{"formula": "Ba2 Cu3 Mg1 Sn4", "sg": "P-4m2", "xc": "ML-r2SCAN", "mean interband ε2 from 800 to 2500 nm": 22.6}
{"formula": "Al1 B1 Zr2", "sg": "Im-3m", "xc": "ML-r2SCAN", "mean interband ε2 from 800 to 2500 nm": 24.9}
{"formula": "Co7 Re1", "sg": "P-6m2", "xc": "ML-r2SCAN", "mean interband ε2 from 800 to 2500 nm": 52.3}
{"formula": "Cu2 Ga4 Sb3", "sg": "C2/m", "xc": "ML-r2SCAN", "mean interband ε2 from 800 to 2500 nm": 44.2}